# Approximate values from a learned model

At the ML model of a learned potential level, amorphous Se59Ge21Sb20 shows a mass density (ρ) of 4.73 g/cm3.

At the ML-DFT-r2SCAN level, tetragonal TaMo4Ir5 (P4/mmm, no. 123) shows a ħω_p of 7.15 eV.

According to ML-DFT-HSE06, LiFeS2 (P1) has a predicted Eg of 2.30 eV.

According to ML-DFT-r2SCAN, amorphous Fe73Al22Ta5 (remark: a learned potential made the glass) has an energy of formation ΔEf of 0.00 eV atom⁻¹.

At the ML-DFT-r2SCAN level, a (111)-oriented orthorhombic CaBe4SnAs2 surface (Pmmm, no. 47) shows a surface energy of 0.52 J/m2.

According to ML-DFT-r2SCAN, amorphous La2O3-B2O3-WO3 (molar ratio 78.1:12.4:9.5) (remark: a learned potential made the glass) has an ε(0) of 24.0.

According to ML-r2SCAN+rVV10, the (010) surface of Ca2GaGeSbTeN5 (Pmn21) has a surface energy of 0.81 J/m2.

At the ML-DFT-r2SCAN level, Ca3Pd4Sn7 (C2/m) shows a ħω_p of 3.80 eV.

At the ML-DFT-HSE06 level, rhombohedral NaLaTi2O6 (R32, no. 155) shows a predicted Eg of 3.70 eV.

At the ML-DFT-r2SCAN level, hexagonal Cs2U2Ti3Ga3S10 (P-6m2, no. 187) shows a resistivity ρ at 300 K of 114 μΩ·cm.

According to ML-r2SCAN+rVV10 with HSE06 band edges, rhombohedral NaScO2(10-14) covered by orthorhombic V2MoO8(010) has a barrier height for holes going from V2MoO8 to NaScO2 of -0.39 eV.

At the ML-HSE06 + SOC level, the In0.9375Al0.0625As0.75P0.25/Al0.75Ga0.25Sb heterojunction on a (001) Al0.1875Ga0.8125Sb substrate (remark: this method failed a lab check) shows a barrier height for holes going from In0.9375Al0.0625As0.75P0.25 to Al0.75Ga0.25Sb of -0.34 eV.

According to ML-r2SCAN+rVV10, a film of tetragonal WSi2(001) on tetragonal AcOCl(001) (remark: this method failed a lab check) has an ideal work of separation (W_sep) of 0.41 J/m2.

According to ML-r2SCAN with HSE06 band edges, RhGe on O-terminated diamond(110) (remark: this method failed a lab check) has a Schottky barrier Φn of 3.81 eV.

According to an ML model of a dielectric-dependent hybrid + SOC, SrZrO3/YInO3 on LSAT(001) (remark: this method failed a lab check) has a barrier height for electrons going from SrZrO3 to YInO3 of -0.25 eV.

According to ML-r2SCAN and HSE06, triclinic Al2Ge3O9 (P-1, no. 2) has a static dielectric constant of 11.1.